Estimates for ideal, clean interfaces

## tetragonal Ti2N (110) on hexagonal CaIn2P2 (0001)
ML-estimated r²SCAN+rVV10 results
remark: this method failed a lab check: work of separation
work of separation: 2.81 J/m²

## P-6m2 MoC(11-20) on P4bm Ba2TiSi2O8(100)
ML-estimated r²SCAN+rVV10 results
remark: this method failed a lab check: work of separation
work of separation: 1.45 J/m²

## P4/mmm FePt(101) on R-3m Ba2PCl(0001)
ML-estimated r²SCAN+rVV10 results
remark: this method failed a lab check: work of separation
work of separation: 0.7 J/m²

## cubic LaSb (100) on cubic SrTiO3 (110)
ML-estimated r²SCAN+rVV10 results
remark: this method failed a lab check: work of separation
work of separation: 1.04 J/m²

## hexagonal Ru (0001) on orthorhombic YSi (010)
ML-estimated r²SCAN+rVV10 results
work of separation: 2.98 J/m²

## orthorhombic MoP2 (010) on rhombohedral KNdTe2 (0001)
ML-estimated r²SCAN+rVV10 results
remark: this method failed a lab check: work of separation
work of separation: 0.36 J/m²

## P-421c Pd4Se(110) on Pm-3m TiRu(100)
ML-estimated r²SCAN+rVV10 results
work of separation: 5.22 J/m²

## cubic V3Sb (100) on hexagonal Pt2Ge (10-10)
ML-estimated r²SCAN+rVV10 results
work of separation: 4.23 J/m²